Machine-learning estimates, not calculations

[surrogate DFT-HSE06] zircon-type ZrSiO4, Mn_Si-Ge_Zr associate (remark: shallow levels aren't counted): (0/-) CTL above the VBM = 2.91 eV
[ML-DFT-HSE06] IGZO (space group P2/m), Co_i-Lu_In associate, ordered alloy (remark: shallow levels aren't counted): (2+/+) CTL above the VBM = 1.94 eV